Predictions of a model fitted to DFT for real and hypothetical materials.

ML-GGA-PBEsol run on rhombohedral La12Hf15N28 (space group R-3m) finished: rigidity modulus = 124 GPa